Values estimated by a neural network for real and hypothetical materials (not first-principles results).

I4/mmm ZrH2(112) on Pnma Sr2Sn(100) by ML-r²SCAN+rVV10 with HSE06 band edges (remark: this method failed a lab check) → electron injection barrier 0.11 eV